Output of a DFT surrogate (not first-principles results):

Ru3Zr (P63/mmc), (0001) surface; ML-r²SCAN; work function φ 4.3 eV
YPdAs (Pmmn), (101) surface; ML-r²SCAN; work function φ 3.1 eV
NaMg4Zn (P-6m2, hexagonal), (11-24) surface; ML-r2SCAN+rVV10; work function φ 3.5 eV
Li6Ge3Te4Pd3Pt (F-43m, cubic), (110) surface; ML-r²SCAN; work function φ 4.1 eV